# Predictions of a model fitted to DFT for materials that may not exist

When Fm-3m Co(110) on F-43m AlP(110) is calculated with ML-r2SCAN+rVV10 with HSE06 band edges (remark: this method failed a lab check), the electron barrier is 0.7 eV.
We ran ML-r2SCAN+rVV10 with HSE06 band edges on a tetragonal Ba₂Nb₅O₉(001) contact on monoclinic La₂Si₂O₇(001) (remark: this method failed a lab check) and found that its electron barrier is 2.5 eV.